Crystal; Symmetry; System; Method; Result
(100) Zn2AsN3 surface; #36; -; an ML model of the study of adsorption in HSE06+D4 (starting from r²SCAN+rVV10's structures); energy of adsorption of oxygen from D4-corrected HSE06 2.87 eV
Sc4Mn3Co4CuS7; I-4; (110) surface; an ML model of the study of adsorption in HSE06 (starting from r²SCAN's structures); HSE06 ΔE_ads(H) -0.52 eV
(211) Nb5Si3 surface; #140; -; ML-DFT (r2SCAN); DFT-r2SCAN adsorption energy of atomic fluorine -2.43 eV
(310) SrVO3 surface; #221; -; ML-RPBE; energy of chlorine adsorption with the revised Perdew–Burke–Ernzerhof (RPBE) functional -1.24 eV